1. GaCr/HfO<sub>2</sub> stack: ML-r2SCAN meta-GGA (remark: a learned potential made the glass; this method failed a lab check) effective work function (EWF) 3.90 eV